Approximate values from a learned model:

1. In0.3125Al0.5625Ga0.125Sb/Ga0.625Al0.375Sb heterojunction, coherently strained to (001)-oriented AlSb: ML-HSE06 + SOC (remark: this method failed a lab check) conduction band offset ΔEc (positive if lower in the first layer) -0.18 eV